Estimated by a model fitted to DFT

P-6m2 MoP(10-11)/Pnma SnSe(100) / estimated r²SCAN+rVV10 (remark: this method failed a lab check: work of separation) / interfacial work of separation: 1.57 J/m²
I-4 ZnAl2Se4(100)/Cmc2_1 SrBi2Ta2O9(100) / estimated r²SCAN+rVV10 / interfacial work of separation: 1.05 J/m²
TiN(001) coating on TaN-ended TaN(10−11) (tungsten carbide type) / estimated r²SCAN+rVV10 (remark: this method has passed no lab check, and failed one on pairs that react) / interfacial work of separation: 2.17 J/m²
P-31c Ti6O(0001)/Pnma Ni3B(010) / estimated r²SCAN+rVV10 / interfacial work of separation: 5.8 J/m²
Cmce CoGe2(111)/Fdd2 Ba3P4(010) / estimated r²SCAN+rVV10 (remark: this method failed a lab check: work of separation) / interfacial work of separation: 1.39 J/m²
F-43m BP(110)/P2_1/c LaTaO4(001) / estimated r²SCAN+rVV10 / interfacial work of separation: 0.75 J/m²
R-3m Ti5Al2C3(0001)/Fm-3m GeTe(100) / estimated r²SCAN+rVV10 (remark: this method failed a lab check: work of separation) / interfacial work of separation: 3.22 J/m²
P-3m1 BaMg2Sb2(10-11) on Pnma Ca2Ge(100) / estimated r²SCAN+rVV10 / interfacial work of separation: 0.95 J/m²